Surrogate-model predictions

Within ML-estimated r2SCAN+rVV10, PrOCl(001) covered by Mn2Au(001) (remark: this method failed a lab check: work of separation) is found to have a work per unit area to separate the interface into two free surfaces of 0.5 J m⁻².
Within ML-estimated r2SCAN+rVV10, Bi2O2Se(101) covered by K2Se3(110) is found to have a work per unit area to separate the interface into two free surfaces of 0.4 J m⁻².
Rh(111) on Ni2Si(101) (Co2Si structure) was studied in ML-estimated r2SCAN+rVV10 (remark: this method has passed no lab check, and failed one on pairs that react), where its reversible work per unit area to separate the interface into two free surfaces equals 4.7 J m⁻².
Pd4Se(001) covered by MnAs(10-10) was studied in ML-estimated r2SCAN+rVV10, where its work per unit area to separate the interface into two free surfaces equals 2.5 J m⁻².
Within ML-estimated r2SCAN+rVV10, Pm-3m CuAu3(110) on Pm-3m NbIr3(100) is found to have a work per unit area to separate the interface into two free surfaces of 4.3 J m⁻².
PbTe(100) covered by MgO(100) was studied in ML-estimated r2SCAN+rVV10, where its work per unit area to separate the interface into two free surfaces equals 0.4 J m⁻².
Within ML-estimated r2SCAN+rVV10, ErMg(110) covered by monoclinic MoO2(100) is found to have a work per unit area to separate the interface into two free surfaces of 3.4 J m⁻².
Within ML-estimated r2SCAN+rVV10, Y2C(10-14) covered by HgIn(10-14) is found to have a work per unit area to separate the interface into two free surfaces of 1.9 J m⁻².
BaCu2Se2(101) covered by AuSn(0001) was studied in ML-estimated r2SCAN+rVV10 (remark: this method failed a lab check: work of separation), where its work per unit area to separate the interface into two free surfaces equals 1.3 J m⁻².
Sr2PdO3(001) covered by LuMg(110) was studied in ML-estimated r2SCAN+rVV10 (remark: this method failed a lab check: work of separation), where its work per unit area to separate the interface into two free surfaces equals 1.6 J m⁻².
Within ML-estimated r2SCAN+rVV10, Ag2O3(010) covered by Pt2Ge(10-10) (remark: this method failed a lab check: work of separation) is found to have a work per unit area to separate the interface into two free surfaces of 3.4 J m⁻².
Within ML-estimated r2SCAN+rVV10, P63/mmc Ti2GaN(0001) on I-4 ZnGa2Se4(100) (remark: this method failed a lab check: work of separation) is found to have a work per unit area to separate the interface into two free surfaces of 2.3 J m⁻².